| Crystal | Theory | Valence offset (film less substrate) [eV] |
|---|---|---|
| monoclinic AlNbO$_4$(20$\bar{1}$) covered by rhombohedral Ge$_4$As$_2$Te$_7$(0001) | ML-r2SCAN+rVV10 with HSE06 band edges | 2.2 |
| rhombohedral TlInS$_2$(10$\bar{1}$1) covered by cubic MgS(100), fit 2 | ML-r2SCAN+rVV10 with HSE06 band edges | -0.9 |
| hexagonal ZnO(0001)A covered by trigonal Li$_2$CeN$_2$(0001) | ML-r2SCAN+rVV10 with HSE06 band edges | 1.2 |
| R-3m Ca2PI(0001) on Fm-3m PbTe(110) | ML-r2SCAN+rVV10 with HSE06 band edges | -0.7 |
| rhombohedral TeO$_3$(01$\bar{1}$2) covered by orthorhombic Sr$_3$SiO(010) | ML-r2SCAN+rVV10 with HSE06 band edges | 3.2 |
| Fm-3m LaN(100) on Pnma YScO3(100), fit 3 | ML-r2SCAN+rVV10 with HSE06 band edges | 3.0 |
| cubic BaSnO$_3$(110) covered by trigonal BaMg$_2$Bi$_2$(0001) | ML-r2SCAN+rVV10 with HSE06 band edges | 3.3 |
| cubic ScN(100) covered by rhombohedral GaF$_3$(01$\bar{1}$2) | ML-r2SCAN+rVV10 with HSE06 band edges | -6.6 |
| Fm-3m CrN(100) on P63/mmc MoTe2(0001), fit 2 | ML-r2SCAN+rVV10 with HSE06 band edges | 0.1 |
| rhombohedral ZnPdF$_6$(0001) covered by rhombohedral CdCl$_2$(0001), fit 2 | ML-r2SCAN+rVV10 with HSE06 band edges | 2.2 |
| F-43m SiGe(110) on Fd-3m Ge(100) | ML-r2SCAN+rVV10 with HSE06 band edges | -0.3 |
| Fm-3m BaF2(111) on P63/mmc MoTe2(0001) | ML-r2SCAN+rVV10 with HSE06 band edges | -4.0 |
| monoclinic SnNb$_2$O$_6$(100) covered by cubic BaF$_2$(111) | ML-r2SCAN+rVV10 with HSE06 band edges | -3.9 |
| Ibam SiSe2(100) on Fm-3m MgO(100) | ML-r2SCAN+rVV10 with HSE06 band edges | 0.0 |
| tetragonal MgGeAs$_2$(110) covered by rhombohedral LiRhO$_2$(0001), fit 3 | ML-r2SCAN+rVV10 with HSE06 band edges | -0.4 |
| P-3m1 TiS2(0001) on Fm-3m NaBr(100) | ML-r2SCAN+rVV10 with HSE06 band edges | 0.7 |
| F-43m LiZnN(110) on P63/mmc MoSe2(0001) | ML-r2SCAN+rVV10 with HSE06 band edges | 0.6 |
| monoclinic In$_2$Ge$_2$O$_7$(110) covered by hexagonal MoTe$_2$(0001) | ML-r2SCAN+rVV10 with HSE06 band edges | 3.1 |
| orthorhombic InGaN$_2$(100) [wurtzite (11-20)] covered by orthorhombic RuP$_2$(010) | ML-r2SCAN+rVV10 with HSE06 band edges | 0.7 |
| tetragonal InGaAs$_2$(100) [zincblende (110)] covered by orthorhombic PdS$_2$(001) | ML-r2SCAN+rVV10 with HSE06 band edges | -0.2 |
| hexagonal MoTe$_2$(0001) covered by cubic AlSb(100) | ML-r2SCAN+rVV10 with HSE06 band edges | 0.6 |
| Pm-3m BaZrO3(110) on C2/m BiS2(10-1) | ML-r2SCAN+rVV10 with HSE06 band edges | -1.8 |
| I4/mmm Rb2CaH4(001) on I-4 ZnGa2S4(100) | ML-r2SCAN+rVV10 with HSE06 band edges | 2.7 |
| cubic KBr(100) covered by cubic ZnSe$_2$(100) | ML-r2SCAN+rVV10 with HSE06 band edges | 1.5 |